These notes report only estimates from a machine-learned model of what the named methods would give, not calculations or measurements. Some random noise has been added.

Property: binding energy E_b for neutral pair from neutral constituents (energy released on pairing); system: the niobium-cobalt pair (Nb_Si–Co_Si) in zincblende SiGe (F-43m, an ordered alloy); ML-estimated hybrid DFT (HSE06) value: 1.3 eV.
The segregation energy (minimum dopant energy over interface sites minus its energy within the semiconductor) that ML-estimated DFT (r2SCAN) assigns to B at an interstitial site located at the Si(001)/amorphous AlN0.14O1.29 boundary (remark: an idealized interface; a learned potential made the glass) is -0.18 eV.
For the binding energy (positive if they attract) (between neutral defects) of the Ni interstitial paired with a Ti vacancy in anatase (titania), ML-estimated hybrid DFT (HSE06) yields about 5.7 eV.
Q: What is the ML-estimated DFT (r2SCAN) segregation energy (minimum dopant energy over interface sites minus its energy within the semiconductor) for one Sb atom in place of a host Ge atom where Gd3Si5 meets Ge(111) (remark: an idealized interface)? A: -1.3 eV.
The entry for substitutional Ga on the Ge site at the junction of Ru and Ge(001) (remark: an idealized interface) records the ML-estimated DFT (r2SCAN) best-site segregation energy as -0.6 eV.
What does ML-estimated hybrid DFT (HSE06) give for the binding energy (positive if they attract) (between neutral defects) of the complex formed by germanium-site niobium and a zirconium interstitial in zinc-blende SiGe (ordered alloy)? about 1.92 eV.
Method: ML-estimated hybrid DFT (HSE06); property: neutral-pair binding energy; structure: the C_Se substitutional defect immediately neighbouring a single Ta adatom in single-layer MoSe2; value: 1.7 eV.
